| Formula | Space group | Method | Result |
|---|---|---|---|
| Au$_5$Ca$_{12}$Ga$_{12}$Pt$_5$Rh$_6$ | Pm, #6 | ML-r2SCAN meta-GGA | unscreened plasma frequency 2.94 eV |
| BaLaSe$_4$Sr$_2$ | P2/m, #10 | ML-r2SCAN+rVV10 | unscreened plasma frequency 3.04 eV |
| Au$_2$CaMg$_5$ | Immm, #71 | ML-r2SCAN meta-GGA | unscreened plasma frequency 5.77 eV |
| ordered Hf$_{0.5}$Zr$_{0.5}$Al$_2$Zn$_3$Au$_3$ | C2/m, #12 | ML-r2SCAN meta-GGA | unscreened plasma frequency 4.23 eV |
| La4Sn4PSe3S6 | P2/m | ML-r2SCAN+rVV10 | unscreened plasma frequency 1.85 eV |
| As$_3$S$_2$Sc$_6$Sn | C2/m, #12 | ML-r2SCAN meta-GGA | unscreened plasma frequency 3.29 eV |
| La$_2$Pt$_6$Sb | C2/m, #12 | ML-r2SCAN meta-GGA | unscreened plasma frequency 3.29 eV |
| Al$_3$C$_3$Dy$_3$Ta$_4$ | Pmm2, #25 | ML-r2SCAN meta-GGA | unscreened plasma frequency 2.72 eV |
| BaInIr | P4/nmm | ML-r2SCAN meta-GGA | unscreened plasma frequency 2.36 eV |
| Pd$_6$RhSn | P4/mmm, #123 | ML-r2SCAN meta-GGA | unscreened plasma frequency 3.75 eV |
| Y4InN3 | P63/mmc | ML-r2SCAN meta-GGA | unscreened plasma frequency 3.57 eV |
| PtTaTe4 | C2/m | ML-r2SCAN+rVV10 | unscreened plasma frequency 2.91 eV |
| PtAu2Zn8 | Imm2 | ML-r2SCAN meta-GGA | unscreened plasma frequency 6.37 eV |
| BaNiPt | P6$_3$/mmc, #194 | ML-r2SCAN meta-GGA | unscreened plasma frequency 2.36 eV |
| CoLi$_2$Si$_3$ | P6$_3$/mmc, #194 | ML-r2SCAN meta-GGA | unscreened plasma frequency 3.99 eV |
| C$_7$Sc$_2$Zr$_6$ | Fm-3m, #225 | ML-r2SCAN meta-GGA | unscreened plasma frequency 2.77 eV |
| AlCaSi$_3$Th$_6$Tm | Pmmn, #59 | ML-r2SCAN meta-GGA | unscreened plasma frequency 2.39 eV |
| InPt$_2$Sc | Cm, #8 | ML-r2SCAN meta-GGA | unscreened plasma frequency 4.32 eV |
| BiO$_6$Ti$_3$ | R-3, #148 | ML-r2SCAN meta-GGA | unscreened plasma frequency 2.08 eV |
| CFe$_3$Sc | Pm-3m, #221 | ML-r2SCAN meta-GGA | unscreened plasma frequency 2.75 eV |
| Pd5Ba2In | I4/mmm | ML-r2SCAN meta-GGA | unscreened plasma frequency 2.92 eV |
| CNb$_3$Rh | Cmcm, #63 | ML-r2SCAN meta-GGA | unscreened plasma frequency 3.40 eV |
| PtScZr | I4mm, #107 | ML-r2SCAN meta-GGA | unscreened plasma frequency 4.19 eV |
| Ca$_2$In$_3$Li | Fddd, #70 | ML-r2SCAN+rVV10, from the Fermi surface | ⟨ħω_p⟩ 3.17 eV |
| AsCoHf$_3$N$_{11}$Zr$_7$ | R-3m, #166 | ML-r2SCAN meta-GGA | unscreened plasma frequency 3.05 eV |
| Au$_3$Ga$_{12}$Ni$_9$Pa | P3m1, #156 | ML-r2SCAN meta-GGA | unscreened plasma frequency 4.10 eV |
| CuNb$_4$S$_8$ | F-43m, #216 | ML-r2SCAN meta-GGA | unscreened plasma frequency 1.91 eV |
| GaLa$_5$Te$_4$ | I4/m, #87 | ML-r2SCAN+rVV10 | unscreened plasma frequency 2.99 eV |
| Ca$_3$Mg$_7$Ni$_5$SnZn$_2$ | R-3m, #166 | ML-r2SCAN meta-GGA | unscreened plasma frequency 3.66 eV |
| Ga$_2$La$_3$Rh$_3$ | Pnnm, #58 | ML-r2SCAN meta-GGA | unscreened plasma frequency 2.35 eV |
| La4ZnCu3 | Pmm2 | ML-r2SCAN, from the Fermi surface | ⟨ħω_p⟩ 3.15 eV |
| Cr$_5$KTe$_8$ | C2/m, #12 | ML-r2SCAN+rVV10 | unscreened plasma frequency 1.01 eV |